Approximate values from a learned model for materials that may not exist

At the ML-r²SCAN level, LaCo4Sn8O2 (P-4m2) shows an intrinsic resistivity at 300 K of 59 μΩ·cm. At the ML-r²SCAN level, Rb2PtHg (Fm-3m) (temperature: 300) shows an average LTC at room temperature excluding isotope scattering, from r2SCAN Boltzmann transport calculations of 0.5 W m-1 K-1.